Predictions of a model fitted to DFT:

With ML-HSE06 + SOC, we obtain for the GaAs1−xPx (x = 0.3125)/AlSb heterojunction (substrate: In0.486Ga0.514As(110)) (remark: this method failed a lab check) a valence band offset Ev(GaAs0.6875P0.3125) − Ev(AlSb) of -0.48 eV. Calculations on the ZnS1−xTex (x = 0.3125)/AlAs heterojunction (substrate: GaAs(001)) with ML-HSE06 + SOC (remark: this method failed a lab check) yield a valence band offset Ev(ZnS0.6875Te0.3125) − Ev(AlAs) of -0.09 eV. Calculations on the AlxGa1−xN (x = 0.375)/Mg0.25Cd0.0625Zn0.6875O heterojunction (substrate: GaN(0001)) with ML-HSE06 + SOC (remark: this method failed a lab check) yield a valence band offset Ev(Al0.375Ga0.625N) − Ev(Mg0.25Cd0.0625Zn0.6875O) of -0.15 eV. Calculations on GaAs/In0.625Al0.375P on In0.625Al0.375P(001) with ML-HSE06 + SOC (remark: this method failed a lab check) yield a valence band offset Ev(GaAs) − Ev(In0.625Al0.375P) of 0.70 eV. Calculations on the AlN/MgxZn1−xO (x = 0.0625) heterojunction (substrate: ZnO(10−10)) with ML-HSE06 + SOC (remark: this method failed a lab check) yield a valence band offset Ev(AlN) − Ev(Mg0.0625Zn0.9375O) of -0.46 eV. With ML-HSE06 + SOC, we obtain for Al0.75Ga0.25As0.8125P0.1875/Ge on Si(001) (remark: this method failed a lab check) a valence band offset Ev(Al0.75Ga0.25As0.8125P0.1875) − Ev(Ge) of -1.18 eV. Calculations on the MgS/Al0.875Ga0.125As0.6875Sb0.3125 heterojunction (substrate: In0.25Ga0.75As(001)) with ML-HSE06 + SOC (remark: this method failed a lab check) yield a valence band offset Ev(MgS) − Ev(Al0.875Ga0.125As0.6875Sb0.3125) of -2.46 eV. Calculations on AlAs0.9375P0.0625/AlAs0.625P0.375 on GaAs(001) with ML-HSE06 + SOC (remark: this method failed a lab check) yield a valence band offset Ev(AlAs0.9375P0.0625) − Ev(AlAs0.625P0.375) of 0.10 eV. Calculations on the InxAl1−xSb (x = 0.375)/GaSb heterojunction (substrate: In0.5625Ga0.4375Sb(001)) with ML-HSE06 + SOC (remark: this method failed a lab check) yield a valence band offset Ev(In0.375Al0.625Sb) − Ev(GaSb) of -0.41 eV. Calculations on the In0.25Al0.75As0.4375P0.5625/AlP heterojunction (substrate: GaAs(001)) with ML-HSE06 + SOC (remark: this method failed a lab check) yield a valence band offset Ev(In0.25Al0.75As0.4375P0.5625) − Ev(AlP) of 0.26 eV. With ML-HSE06 + SOC, we obtain for the Ge/Si1−xGex (x = 0.0625) heterojunction (substrate: GaAs(110)) (remark: this method failed a lab check) a valence band offset Ev(Ge) − Ev(Si0.9375Ge0.0625) of 0.56 eV. Calculations on the GaAs1−xSbx (x = 0.5625)/InxAl1−xP (x = 0.5) heterojunction (substrate: InP(001)) with ML-HSE06 + SOC (remark: this method failed a lab check) yield a valence band offset Ev(GaAs0.4375Sb0.5625) − Ev(In0.5Al0.5P) of 1.01 eV.